Machine-learning estimates, not calculations

1. alpha-Al2O3 (R-3c), F on O's site next to Sn on Al's site: estimated HSE06 hybrid DFT E_bind for neutral defects (energy released on pairing) 3.73 eV
2. Cu2O (Pn-3m), interstitial Cr next to interstitial K: ML-HSE06 hybrid DFT E_bind for neutral defects (energy released on pairing) 0.17 eV